According to ML-r²SCAN+rVV10, the La2PbS4 (1 0 0) surface (I-42d) has a surface energy of 0.74 J/m2. According to ML-r²SCAN+rVV10, a-Sn-Se-Te (31 at.% Se and 24 at.% Te, balance Sn) (remark: a learned potential made the glass) has a mass per unit volume of 5.61 g/cm³. At the ML-r²SCAN+rVV10 level, a-SiZrON (30.7 at.% Si, 4.6 at.% Zr, 53.1 at.% O and 11.7 at.% N) (remark: a learned potential made the glass) shows an elastic modulus of 93 GPa. According to ML-r2SCAN, Cr5BeB4 (P4/m) has a shear modulus of elasticity of 230 GPa. According to ML-HSE06, AlHSi (P-3m1) has a predicted electronic band gap of 0.15 eV. At the ML-r2SCAN level, La12Mg3Sc (P4/mmm) shows a shear modulus of elasticity of 17.2 GPa. At the ML model of a dielectric-dependent hybrid + spin-orbit coupling level, the LaIn0.5Al0.5O3/NaSbO3 interface, (001) orientation, at the in-plane lattice constant of LSAT (remark: this method failed a lab check) shows a conduction-band edge of the second layer above that of the first layer of -3.64 eV. At the ML-r2SCAN level, MgSb2Sc6 (P-62m) shows a bare plasma frequency ωpl of 1.92 eV.